Approximate values from a learned model for real and hypothetical materials

crystal; symmetry; case; functional; remark; result
monoclinic Zr7TiV16In6O42; P2_1/c, no. 14; -; ML-r2SCAN+U; -; m_h* 14 m_0
orthorhombic LaSb3O9; Cmcm, no. 63; N atom occupying an O lattice site; ML-r2SCAN with HSE06 band edges; further charges may be stable; E(+/0) - E_VBM 0.4 eV
Ir2Ga3; R-3c; -; ML-r2SCAN; -; intraband plasma frequency 4.0 eV
tetragonal Mg3Be3ZnHgTe4Se4; I4/mmm, no. 139; -; ML-r2SCAN; -; isotopically pure average lattice thermal conductivity at 300 K (r2SCAN, BTE) 4 W/(m·K)
amorphous Zn68K32 oxide; -; -; ML-r2SCAN+rVV10; a learned potential made the glass; E 52 GPa
amorphous Sb71Al29 oxynitride with 37% N; -; -; ML-r2SCAN; a learned potential made the glass; formation energy -1.4 eV per atom
Co74B26 metallic glass (at.%); -; -; ML-r2SCAN; a learned potential made the glass; mass density ρ_m 8.2 g/cm³
a-Si9Te91 (at.%); -; -; ML-r2SCAN+rVV10; a learned potential made the glass; mass density ρ_m 5.4 g/cm³
Co3InGa2; P4/mmm; (110) surface; ML-r2SCAN; -; surface energy σ 1.4 J/m2
trigonal GeSi11C12; P31m, no. 157; -; ML-HSE06+D3; -; estimated energy gap 3.1 eV
trigonal RbAu5Ga8 (01-12) surface; P-3m1, no. 164; -; ML-r2SCAN; -; electron work function 3.8 eV
Gd4Ti3O12; P21/c; -; ML-r2SCAN, with HSE06's ε∞; -; total (electronic + ionic) dielectric constant 35
BaYAlGa4S14; P21/m; -; ML-r2SCAN; -; total (electronic + ionic) dielectric constant 12
amorphous Al53Se47 oxide; -; -; ML-HSE06; a learned potential made the glass; estimated E_g (with band tails) 4.7 eV
orthorhombic P4ON6; Pnnm, no. 58; Cl atom occupying an O lattice site; ML-r2SCAN with HSE06 band edges; further charges may be stable; E(0/−) - E_VBM 2.9 eV
Be7Ga8CaSe12Te8; P3m1; -; ML-HSE06+D3; -; estimated energy gap 1.1 eV
tetragonal CuSn32Pd7Rh16; P4mm, no. 99; -; ML-r2SCAN; -; bulk modulus 119 GPa
rhombohedral Sc4Si5Ni4 (0001) surface; R-3m, no. 166; -; ML-r2SCAN; -; electron work function 3.6 eV
Cs4Re2OCl10; I4/mmm; -; ML-r2SCAN+rVV10; -; bulk modulus 18 GPa
PbZrO3; Pbam; Tb on Pb's site; ML-r2SCAN with HSE06 band edges; "further charges may be stable; 4f levels left out"; E(+/0) - E_VBM 3.6 eV
trigonal BaMg2O3; P-3m1, no. 164; -; ML-r2SCAN; -; estimated energy gap 2.6 eV
monoclinic SrPt(PO4)2; C2/c, no. 15; -; ML-HSE06; -; high-frequency dielectric constant 3.3
trigonal CsLa3Hf4Ta2Te2O24; P-3, no. 147; -; ML-r2SCAN; -; G-modulus 38 GPa
hexagonal zirconium; P6/mmm, no. 191; Pt at infinite dilution; ML-r2SCAN; -; E_sol relative to the pure solute element -1.4 eV
rhombohedral LaSc3Al8; R3m, no. 160; -; ML-r2SCAN; -; formation enthalpy -0.5 eV per atom
Fm-3m TiN(100) on R3m MoS2(0001); -; -; ML-r2SCAN+rVV10; this method failed a lab check; interface separation energy 0.8 J/m2
monoclinic Lu3Bi2O5Br5 (001) surface; P2_1/m, no. 11; -; ML-r2SCAN; -; ionization potential 7.4 eV
trigonal Hf2Sn2N (01-12) surface; P-3m1, no. 164; -; ML-r2SCAN; -; surface energy σ 0.9 J/m2
a-(B2O3)0.408(SiO2)0.338(TiO2)0.254; -; -; ML-r2SCAN; a learned potential made the glass; static relative permittivity 5.1
ZrSiSe/phosphorene monolayer contact; -; -; ML-r2SCAN+rVV10 with HSE06 band edges; this method failed a lab check; φ_Bn 0.9 eV
P2/c YTaO4(11-1) on Pnna GeAsSe(001); -; -; ML-r2SCAN+rVV10 with HSE06 band edges; -; hole barrier from YTaO4 into GeAsSe -1.7 eV
tetragonal Sc2HfIr9; P4/mmm, no. 123; -; ML-PBEsol; -; estimated energy gap 0.0 eV